Machine-learning estimates, not calculations

With surrogate HSE06, we obtain for Mn on Mg's site next to S on O's site in MgO [Fm-3m] (remark: shallow levels aren't counted) a (+3/+2) triple donor level below the conduction band of 6.21 eV.
With estimated HSE06, we obtain for interstitial Cr neighboring interstitial Cr in sphalerite-type cadmium telluride (remark: shallow levels aren't counted) a (+2/+1) double donor level below the conduction band of 0.88 eV.
With estimated HSE06, we obtain for B on Mo's site next to a vacancy of S in 2H-MoS2 [P63/mmc] (remark: shallow levels aren't counted) a (-1/-2) double acceptor level below the conduction band of 0.7 eV.
With estimated HSE06, we obtain for As on N's site next to C on Al's site in wurtzite AlN [P63mc] (remark: shallow levels aren't counted) a (-2/-3) triple acceptor level below the conduction band of 0.58 eV.
Calculations on Re on Zr's site next to Ta on Hf's site in HfZrO4 [Pc] (an ordered alloy) with ML-predicted HSE06 (remark: shallow levels aren't counted) yield a (-1/-2) double acceptor level below the conduction band of 0.77 eV.
With surrogate HSE06, we obtain for a Ge substitutional on Al neighboring a Sc substitutional on Al in corundum (alumina) (remark: shallow levels aren't counted) a (+1/-1) transition level below the conduction band of 2.58 eV.
Calculations on a C substitutional on N neighboring a Si substitutional on N in zinc-blende boron nitride with estimated HSE06 (remark: shallow levels aren't counted) yield a (-1/-2) double acceptor level below the conduction band of 2.45 eV.
With ML-HSE06, we obtain for a Sn substitutional on Ga neighboring a W substitutional on Ga in α-gallium nitride (remark: shallow levels aren't counted) a (+4/+3) transition level below the conduction band of 2.49 eV.
Calculations on C on a lattice site neighboring Pd on a lattice site in c-silicon with surrogate HSE06 (remark: shallow levels aren't counted) yield a (0/-1) acceptor level below the conduction band of 0.19 eV.